Task: estimate the ML-r2SCAN result for F2 I1 K1 O2 [Pca2$_{1}$] (remark: without LO-TO splitting).
Answer: top optical phonon 854 cm-1

Task: estimate the ML-r2SCAN+rVV10 result for SrBiScTe$_{4}$ (strontium bismuth scandium telluride) [P2/m] (remark: without LO-TO splitting).
Answer: top optical phonon 211 cm-1